Estimates, from a fitted model

ML-estimated band gap [eV]:
Si0.75Ge0.25O2 [P4_32_12, tetragonal] 7.07
Ca3FeSbO7 2.39
SrH3NO5 4.41
CsScS2 3.18
Rb4V3Se14 1.30
Zn0.4Ca0.6CoPO5H 3.79
LiVTl4NO3F 2.15
CuH10Se0.95Te0.05O9 3.53